{"compound": "MnIn2Te3Se", "space_group": "Pmm2", "method": "ML-hybrid DFT (HSE06)", "electronic permittivity": 7.48}
{"compound": "K2RbY3O6", "space_group": "P1", "method": "ML-PBEsol+U", "electronic permittivity": 3.61}